Estimates from a network trained on simulations for materials that may not exist (not simulated directly).

We ran ML-r²SCAN+rVV10 on ordered Zn0.8Mg0.2Se (P3m1) and found that its band gap pressure coefficient is 62 meV/GPa.

We ran ML-r²SCAN+U on ZnVSiO5 (P-1) and found that its band gap pressure coefficient is -12 meV/GPa.

We ran ML-r2SCAN meta-GGA on bismuth protactinium oxide (BiPa3O9) (P21/m) and found that its band gap pressure coefficient is -5 meV/GPa.

We ran ML-r²SCAN+rVV10 on potassium cadmium bromide (KCdBr3) (Pm-3m) and found that its band gap pressure coefficient is 40 meV/GPa.

We ran ML-r²SCAN+rVV10 on InAsSe2S2 (C2) and found that its band gap pressure coefficient is -142 meV/GPa.

When rubidium erbium sulfide (RbErS2) (P63/mmc) is calculated with ML-r²SCAN+rVV10 (remark: 4f levels left out), the band gap pressure coefficient is -40 meV/GPa.

We ran ML-r2SCAN meta-GGA on NaCuTiSe3 (P21/m) and found that its band gap pressure coefficient is -6 meV/GPa.

We ran ML-r²SCAN+rVV10 on barium zinc iridium oxide (BaZnIrO5) (C2/c) and found that its band gap pressure coefficient is -5 meV/GPa.

We ran ML-r²SCAN+U on Fe3CuMo2As3O15 (P-1) and found that its band gap pressure coefficient is -16 meV/GPa.

When Be2Hf2AsP3 (C2) is calculated with ML-r2SCAN meta-GGA, the band gap pressure coefficient is -30 meV/GPa.

When Li2S(PS4) (Pnnm) is calculated with ML-r2SCAN meta-GGA, the band gap pressure coefficient is -33 meV/GPa.

We ran ML-r2SCAN meta-GGA on strontium metavanadate (P-31m) and found that its band gap pressure coefficient is 5 meV/GPa.

We ran ML-r²SCAN+U+rVV10 on RuP2F4 (P-1) and found that its band gap pressure coefficient is -13 meV/GPa.

We ran ML-r²SCAN+rVV10 on lanthanum orthoborate (P21/m) and found that its band gap pressure coefficient is 37 meV/GPa.

When nickel cadmium chromium sulfide (NiCdCr4S8) (F-43m) is calculated with ML-r2SCAN meta-GGA, the band gap pressure coefficient is -17 meV/GPa.

We ran ML-r²SCAN+U on calcium nickel fluoride (CaNiF4) (Cmc21) and found that its band gap pressure coefficient is -4 meV/GPa.

We ran ML-r²SCAN+U+rVV10 on indium oxide bromide (Pmmn) and found that its band gap pressure coefficient is 2 meV/GPa.

We ran ML-r2SCAN meta-GGA on KZn2(BO3)I2 (R32) and found that its band gap pressure coefficient is 68 meV/GPa.

When MnN4H8Cl2 (C2/m) is calculated with ML-r²SCAN+rVV10, the band gap pressure coefficient is -76 meV/GPa.

When Ga4Y2O9 (P-3c1) is calculated with ML-r²SCAN+U, the band gap pressure coefficient is 45 meV/GPa.

When SH3CrNa3O7Te2 (P21/m) is calculated with ML-r²SCAN+rVV10, the band gap pressure coefficient is -46 meV/GPa.

When zinc nickel iron oxide (ZnNi3Fe4O10) (P1) is calculated with ML-r²SCAN+U, the band gap pressure coefficient is -11 meV/GPa.

When calcium cadmium fluoride (Ca2CdF6) (P21/c) is calculated with ML-r²SCAN+U, the band gap pressure coefficient is 41 meV/GPa.

When O12H12Cl3As2Sb (P-1) is calculated with ML-r²SCAN+rVV10, the band gap pressure coefficient is 3 meV/GPa.